Surrogate-model predictions for materials that may not exist (not simulated directly)

[ML-r²SCAN with HSE06 band edges] ordered GaAs0.875P0.125 (space group No. 216), Ge_P defect (remark: further charges may be stable): transition level above valence band (0/-1) = 0.04 eV
[ML-HSE] Hf2ON2 (space group I4/mmm), C on N's site (remark: further charges may be stable): transition level above valence band (0/-1) = 1.04 eV
[ML-HSE] β-BaZrF6, K_Ba defect (remark: further charges may be stable): transition level above valence band (0/-1) = 1.25 eV
[ML-HSE] Sr3ZrSe5 (space group No. 14), v_Zr defect (remark: further charges may be stable): transition level above valence band (0/-1) = 0.83 eV
[ML-DD-RSH-CAM] InGa2P3 (space group No. 9), v_P defect (remark: further charges may be stable): transition level above valence band (0/-1) = 1.22 eV
[ML-HSE] Ag3SbS4 (space group No. 31), v_Ag defect (remark: further charges may be stable): transition level above valence band (0/-1) = 0.09 eV
[ML-DD-RSH-CAM] CH2N4 (space group No. 1), v_N defect (remark: further charges may be stable): transition level above valence band (0/-1) = 5.39 eV
[ML-HSE] RbAg7Sn4F24 (space group No. 2), v_F defect (remark: further charges may be stable): transition level above valence band (0/-1) = 2.34 eV
[ML-r²SCAN with HSE06 band edges] ZnGeN2 (space group No. 33), Ge_N defect (remark: further charges may be stable): transition level above valence band (0/-1) = 2.36 eV
[ML-r²SCAN+rVV10 with HSE06 band edges] Sr2Mg16Cd2SbS19 (space group No. 42), v_S defect (remark: further charges may be stable): transition level above valence band (0/-1) = 1.51 eV
[ML-r²SCAN with HSE06 band edges] BaGa2Si2O8 (space group C2/c), F on O's site (remark: further charges may be stable): transition level above valence band (0/-1) = 4.43 eV
[ML-r²SCAN with HSE06 band edges] CsTmO2 (space group No. 166), Zr_Tm defect (remark: further charges may be stable; 4f levels left out): transition level above valence band (0/-1) = 4.58 eV
[ML-DD-RSH-CAM] Ba8Al10O5(BO3)12 (space group No. 2), C_O defect (remark: further charges may be stable): transition level above valence band (0/-1) = 5.48 eV
[ML-HSE] KAcTe2 (space group R-3m), Te vacancy (remark: further charges may be stable): transition level above valence band (0/-1) = 2.67 eV
[ML-HSE] MgSiAs2 (space group No. 26), v_Mg defect (remark: further charges may be stable): transition level above valence band (0/-1) = 0.40 eV
[ML-r²SCAN with HSE06 band edges] Na3P4 (space group No. 167), P_i defect (remark: further charges may be stable): transition level above valence band (0/-1) = 1.11 eV
[ML-r²SCAN with HSE06 band edges] CuAl4As3Te2 (space group No. 119), v_Cu defect (remark: further charges may be stable): transition level above valence band (0/-1) = 0.08 eV
[ML-DD-RSH-CAM] Mg2Mo3O8 (space group P63mc), Ru on Mg's site (remark: further charges may be stable): transition level above valence band (0/-1) = 3.43 eV
[ML-HSE] Cs2Pd3Se4 (space group No. 70), v_Cs defect (remark: further charges may be stable): transition level above valence band (0/-1) = 0.19 eV
[ML-HSE] Cd3Se2S (space group No. 71), v_S defect (remark: further charges may be stable): transition level above valence band (0/-1) = 1.26 eV
[ML-HSE] Sr2InGaO5 (space group Imma), In vacancy (remark: further charges may be stable): transition level above valence band (0/-1) = 0.88 eV
[ML-r²SCAN with HSE06 band edges] BaPdTeO6 (space group No. 149), Cu_O defect (remark: further charges may be stable): transition level above valence band (0/-1) = 2.80 eV
[ML-DD-RSH-CAM] MgAl6P4Te4 (space group No. 216), v_Mg defect (remark: further charges may be stable): transition level above valence band (0/-1) = 0.59 eV
[ML-HSE] HgGa4Sb4Te (space group No. 160), Co_Ga defect (remark: further charges may be stable): transition level above valence band (0/-1) = 0.00 eV